Estimates for ideal, clean interfaces

Task: estimate the ML-estimated r2SCAN+rVV10 result for I4/mcm Mo5Si3(110) on Fm-3m SrO(100) (remark: this method failed a lab check: work of separation).
Answer: interface separation energy 1.1 J m-2

Task: estimate the ML-estimated r2SCAN+rVV10 result for Pm-3m MgAu(110) on a Fm-3m CaF₂(110) substrate (remark: this method failed a lab check: work of separation).
Answer: interface separation energy 0.7 J m-2

Q: What does ML-estimated r2SCAN+rVV10 give for Fm-3m AcH₂(110) on an I-4 Zr₃Te(101) substrate?
A: The interface separation energy is 1.6 J m-2.

Q: What does ML-estimated r2SCAN+rVV10 give for P4/nmm ThOS(001) on R-3m RbLuS2(0001)?
A: The interface separation energy is 0.3 J m-2.

Task: estimate the ML-estimated r2SCAN+rVV10 result for Im-3m Nb(110) on P-3m1 TiS2(0001) (remark: this method failed a lab check: work of separation).
Answer: interface separation energy 3.1 J m-2

Task: estimate the ML-estimated r2SCAN+rVV10 result for P6/mmm HfB₂(0001) on a Fd-3m LaPt₂(110) substrate.
Answer: interface separation energy 4.5 J m-2

Q: What does ML-estimated r2SCAN+rVV10 give for Fm-3m Al(100) on a P6₃/mmc Mg(0001) substrate?
A: The interface separation energy is 1.6 J m-2.

Q: What does ML-estimated r2SCAN+rVV10 give for Im-3m Na(100) on a P6₃/mmc Ti(0001) substrate?
A: The interface separation energy is 1.2 J m-2.

Q: What does ML-estimated r2SCAN+rVV10 give for Im-3m Na(100) on Fm-3m MgO(100) (remark: this method failed a lab check: work of separation)?
A: The interface separation energy is 0.2 J m-2.

Q: What does ML-estimated r2SCAN+rVV10 give for Pnma Ni₃B(011) on a Pm-3m Ba₃SnO(100) substrate?
A: The interface separation energy is 2.3 J m-2.

Q: What does ML-estimated r2SCAN+rVV10 give for P6₃/mcm Zr₅Al₃C(0001) on a R3m InSe(0001) substrate (remark: this method failed a lab check: work of separation)?
A: The interface separation energy is 1.7 J m-2.

Task: estimate the ML-estimated r2SCAN+rVV10 result for Pnnm CrB₄(001) on a R-3c Al₂O₃(0001) substrate (remark: this method failed a lab check: work of separation).
Answer: interface separation energy 1.5 J m-2

Task: estimate the ML-estimated r2SCAN+rVV10 result for P6₃/mmc Hf(0001) on a P6₃/mmc Co(10-11) substrate.
Answer: interface separation energy 4.7 J m-2

Task: estimate the ML-estimated r2SCAN+rVV10 result for Pna21 CdP2(110) on P21 HfZrO4(102) [ferroelectric hafnia (210)].
Answer: interface separation energy 1.1 J m-2

Q: What does ML-estimated r2SCAN+rVV10 give for Pm-3n Nb₃Pt(111) on a Cmc2₁ K₂Se₃(110) substrate (remark: this method failed a lab check: work of separation)?
A: The interface separation energy is 2.4 J m-2.

Task: estimate the ML-estimated r2SCAN+rVV10 result for I-4 Ti3Ge(101) on R-3m PdCoO2(0001).
Answer: interface separation energy 5.4 J m-2

Task: estimate the ML-estimated r2SCAN+rVV10 result for P6₂22 NbSi₂(0001) on a P-3m1 ZrS₂(0001) substrate (remark: this method failed a lab check: work of separation).
Answer: interface separation energy 0.9 J m-2

Q: What does ML-estimated r2SCAN+rVV10 give for Pnma ZrPtGe(100) on P42/nmc ZrO2(100) (remark: this method failed a lab check: work of separation)?
A: The interface separation energy is 2.7 J m-2.

Task: estimate the ML-estimated r2SCAN+rVV10 result for the Hf(0001)–Ta-terminated TaB₂(0001) (aluminium diboride type) interface (remark: this method has passed no lab check, and failed one on pairs that react).
Answer: work of interfacial separation per unit area 4.8 J m-2

Task: estimate the ML-estimated r2SCAN+rVV10 result for F-43m BeSe(110) on a Fd-3m Gd₂Sn₂O₇(110) substrate.
Answer: interface separation energy 1 J m-2

Q: What does ML-estimated r2SCAN+rVV10 give for Fm-3m LiF(100) on Fm-3m GeTe(100)?
A: The interface separation energy is 0.2 J m-2.

Q: What does ML-estimated r2SCAN+rVV10 give for Fm-3m Au(110) on a Fd-3m ZnAl₂O₄(110) substrate (remark: this method failed a lab check: work of separation)?
A: The interface separation energy is 0.9 J m-2.

Q: What does ML-estimated r2SCAN+rVV10 give for Pnma CoB(001) on I-42d CuInSe2(103) (remark: this method failed a lab check: work of separation)?
A: The interface separation energy is 2.1 J m-2.

Q: What does ML-estimated r2SCAN+rVV10 give for I4₁md NbP(103) on a P-62m TaN(10-10) substrate?
A: The interface separation energy is 3.1 J m-2.

Task: estimate the ML-estimated r2SCAN+rVV10 result for Fm-3m NdSb(100) on I41/amd YSi2(001).
Answer: interface separation energy 1.2 J m-2

Q: What does ML-estimated r2SCAN+rVV10 give for Pm-3m YMg(100) on a Pm-3m PrMg(110) substrate?
A: The interface separation energy is 1.7 J m-2.

Q: What does ML-estimated r2SCAN+rVV10 give for Fd-3m C(111) on a P4₂/mnm MgF₂(100) substrate?
A: The interface separation energy is 1.1 J m-2.

Task: estimate the ML-estimated r2SCAN+rVV10 result for I222 Ag₂BaSnS₄(100) on a Fm-3m Na₂Se(111) substrate.
Answer: interface separation energy 0.3 J m-2

Task: estimate the ML-estimated r2SCAN+rVV10 result for Fd-3m TiW(111) [bcc (111)] on an Im-3m Na(111) substrate.
Answer: interface separation energy 1.2 J m-2

Q: What does ML-estimated r2SCAN+rVV10 give for Pm-3m VTc(111) on a P-6m2 ZrTe(10-10) substrate?
A: The interface separation energy is 2.3 J m-2.

Q: What does ML-estimated r2SCAN+rVV10 give for Fddd TiGe₂(001) on an I4₁md NbAs(001) substrate?
A: The interface separation energy is 4.1 J m-2.

Q: What does ML-estimated r2SCAN+rVV10 give for P6222 NbGe2(10-10) on Pnma NiSi(001)?
A: The interface separation energy is 3.3 J m-2.